## trigonal Na₂Y₂Ni₃O₇ (P3, trigonal)
ML-r²SCAN+U and HSE06 results
refractive index: 1.98

## Nb2RuS6 (Cm)
ML-r²SCANh, of the electrons alone, at long wavelengths results
refractive index: 3.33

## layered perovskite Rb₂MnF₄
ML-HSE06 hybrid DFT results
refractive index: 1.449

## Sr3Sb7As3 (Fdd2)
ML-r²SCAN and r²SCAN+rVV10 results
refractive index: 3.85

## monoclinic MgBAu₂Cl₈OF (C2, monoclinic)
ML-r2SCAN meta-GGA results
refractive index: 1.85

## triclinic Ba₃Ga₅Sn₄H₃O₂₀ (P1̄, triclinic)
ML-r2SCAN meta-GGA results
refractive index: 1.90

## monoclinic FeCr₂S₄ (C2/m, monoclinic)
ML-r²SCAN and PBEsol+U results
refractive index: 3.61

## CdNiF4 (C2)
ML-r²SCAN+U and HSE06 results
refractive index: 1.562

## tetragonal CdMgSe₂ (P4̄m2, tetragonal)
ML-r²SCAN and r²SCAN+rVV10 results
refractive index: 2.29

## tetragonal Ag₂WSe₄ (P4̄2m, tetragonal)
ML-r²SCAN and r²SCAN+rVV10 results
refractive index: 2.41

## cubic MnSnF₆ (Fm3̄m, cubic)
ML-HSE06 hybrid DFT results
refractive index: 1.419

## orthorhombic BeB₂C₂ (Pmmn, orthorhombic)
ML-r2SCAN meta-GGA results
refractive index: 2.93